Surrogate-model predictions for materials that may not exist (not first-principles results)

Calculations on amorphous Al60Y23Si11Ti6 oxide with ML-hybrid DFT (HSE06) (remark: a learned potential made the glass) yield an estimated band gap including tail states of 4.8 eV.
With ML-DFT (r2SCAN), we obtain for the (010) facet of CuAu8Al2 (space group P-1, No. 2) a work function of 4.8 eV.
With ML-r2SCAN+U, we obtain for HfTi3Fe8O20 (space group P-1) a hole effective mass mh* of 4 m0.
With ML-r2SCAN+rVV10, we obtain for As2PdSe2S3 (space group P1, No. 1) (temperature: 300 K) a lattice thermal conductivity κl in the absence of isotopic disorder of 2.5 W/m-K.
Calculations on Al3Si9Pt8N3 (space group Immm) with ML-DFT (r2SCAN) yield a free-carrier plasma frequency of 3.0 eV.
With ML-DFT-PBEsol, we obtain for Lu2YTeC (space group Cmcm, No. 63) a bulk modulus B0 of 82 GPa.
Calculations on Cd and Li on each other's sites in Li2CdGeSeS3 (space group Cm) (charge: 0) with ML-DFT (r2SCAN) yield a ΔE for site exchange of a nearby atom pair of 0.4 eV.
With ML-r2SCAN with HSE06 band edges, we obtain for LaH2 on AlSb(001) (remark: this method failed a lab check) an n-SBH of 0.5 eV.
Calculations on CdIn2Ga2HgSe8 (space group Pbam, No. 55) (temperature: 300 K) with ML-r2SCAN+rVV10 yield a lattice thermal conductivity κl in the absence of isotopic disorder of 1.0 W/m-K.
With ML-r2SCAN+rVV10, we obtain for a-(HfO2)0.81(In2O3)0.107(Ga2O3)0.083 (remark: a learned potential made the glass) a formation energy per atom (E_form) of -3.2 eV/atom.
Calculations on a-(GeO2)0.446(SnO2)0.326(In2O3)0.087(ZnO)0.141 with ML-r2SCAN+rVV10 (remark: a learned potential made the glass) yield a Young's modulus of elasticity of 95 GPa.
Calculations on the (01-15) facet of La3Rh2Ir7 (space group R-3m, No. 166) with ML-DFT (r2SCAN) yield a surface formation energy of 1.9 J/m2.